Q: What does ML-RPBE give for the (100) facet of orthorhombic SrLaCrCuGe2N2 in Pmm2?
A: The N adsorption energy (RPBE) is -0.09 eV.

Task: estimate the ML-r²SCAN result for tetragonal Y3ScTi4VGa3 in I4/mmm.
Answer: intraband plasma frequency 1.75 eV

Task: estimate the ML-r2SCAN+rVV10 result for 89.5SiO2–10.5Li2O glass (mol%) (remark: a learned potential made the glass).
Answer: tensile modulus 66 GPa

Q: What does an ML model of the study of a defect (r2SCAN, against HSE06's band edges, with one trapped carrier's self-interaction removed) give for the B interstitial in monoclinic BaLu3Nb9Ge4O36 in P21/m (remark: further charges may be stable)?
A: The defect formation enthalpy at mid-gap EF under the growth conditions most favourable to the defect is -1.55 eV.